Surrogate-model predictions

Formula; Method; Remark; Result
Au(001) on NaTaO3(001) (orthorhombic perovskite structure); surrogate r²SCAN+rVV10; this method failed a lab check: a work of adhesion's change between two substrates; work of interfacial separation per unit area 0.67 J/m^2
film of Ru5Si3(100) on AgScSe2(10-10); surrogate r²SCAN+rVV10; this method failed a lab check: work of separation; interface separation energy 2.35 J/m^2
Fd-3m ScNi2(100) on Pm-3m ScPt(110); surrogate r²SCAN+rVV10; -; interface separation energy 3.06 J/m^2
Pca21 HfO2(110) on Pm-3m K3OI(100); surrogate r²SCAN+rVV10; -; interface separation energy 1.95 J/m^2
film of ZnO(10-10) on ZnF2(110); surrogate r²SCAN+rVV10; -; interface separation energy 0.92 J/m^2
film of Os(0001) on TaS2(0001); surrogate r²SCAN+rVV10; -; interface separation energy 1.98 J/m^2
P63/mmc Zr(0001) on Pnma LaInO3(100); surrogate r²SCAN+rVV10; this method failed a lab check: work of separation; interface separation energy 3.7 J/m^2
film of ZrTe3(001) on ZrMo2O8(001); surrogate r²SCAN+rVV10; this method failed a lab check: work of separation; interface separation energy 0.36 J/m^2
film of LaRu2(100) on Bi2SiO5(110); surrogate r²SCAN+rVV10; this method failed a lab check: work of separation; interface separation energy 2.92 J/m^2
film of ZrTe(11-20) on Gd2BiO2(001); surrogate r²SCAN+rVV10; -; interface separation energy 1.79 J/m^2
film of AuSn4(010) on YP(100); surrogate r²SCAN+rVV10; -; interface separation energy 1 J/m^2
Pm-3m YPd3(111) on Fd-3m Si(111); surrogate r²SCAN+rVV10; this method failed a lab check: work of separation; interface separation energy 3.02 J/m^2
Pd(001) bonded to Nb-terminated 211 MAX-structured Nb2AlC(0001); surrogate r²SCAN+rVV10; this method has passed no lab check, and failed one on pairs that react; work of interfacial separation per unit area 5.7 J/m^2
film of CuAl(11-2) on AuZn(110); surrogate r²SCAN+rVV10; -; interface separation energy 2.43 J/m^2
film of LaScO3(100) on AlGaAs2(112) [zincblende (110)]; surrogate r²SCAN+rVV10; -; interface separation energy 1.64 J/m^2
film of Nb5Te4(100) on NiSi2(111); surrogate r²SCAN+rVV10; -; interface separation energy 0.55 J/m^2
Cmc21 Bi2SiO5(100) on I-4 ZnGa2Se4(100); surrogate r²SCAN+rVV10; -; interface separation energy 0.78 J/m^2
film of LaZn(111) on TaC(100); surrogate r²SCAN+rVV10; -; interface separation energy 2.09 J/m^2
film of ScRh3(111) on HfIr3(111); surrogate r²SCAN+rVV10; -; interface separation energy 5.43 J/m^2
Pm-3m LaCd(110) on I4/mmm Ba2PbO4(110); surrogate r²SCAN+rVV10; this method failed a lab check: work of separation; interface separation energy 3.36 J/m^2
film of VNi3(112) on Sn(100); surrogate r²SCAN+rVV10; -; interface separation energy 2.95 J/m^2
film of KDyS2(10-14) on Ag2BaS2(10-11); surrogate r²SCAN+rVV10; -; interface separation energy 0.71 J/m^2
film of α-W(100) on Nb4N5(100); surrogate r²SCAN+rVV10; -; interface separation energy 3.98 J/m^2
In(101) on Si-ended Mo3Si(110) (A15 structure); surrogate r²SCAN+rVV10; this method has passed no lab check, and failed one on pairs that react; work of interfacial separation per unit area 1.52 J/m^2
Cmcm Hf3AlN(010) on Fm-3m NaCl(110); surrogate r²SCAN+rVV10; this method failed a lab check: work of separation; interface separation energy 0.87 J/m^2
film of AlInP2(112) [zincblende (110)] on ZrOS(110); surrogate r²SCAN+rVV10; -; interface separation energy 1.52 J/m^2
film of hexagonal NbN(10-10) on YB4(100); surrogate r²SCAN+rVV10; -; interface separation energy 2.14 J/m^2
film of ThN(100) on ThSe(100); surrogate r²SCAN+rVV10; -; interface separation energy 1.25 J/m^2
film of In(001) on cubic CdS(110); surrogate r²SCAN+rVV10; this method failed a lab check: work of separation; interface separation energy 0.54 J/m^2